Machine-learning estimates, not calculations

Calculations on the hydrogen-arsenic pair (H<sub>i</sub>–As<sub>O</sub>) in monoclinic HfO<sub>2</sub> in No. 14 with ML-estimated HSE06 yield an association energy (isolated defects minus complex) for (As<sub>O</sub>-H<sub>i</sub>)<sup>+6</sup> formed from As<sub>O</sub><sup>+5</sup> + H<sub>i</sub><sup>+1</sup> of -0.74 eV.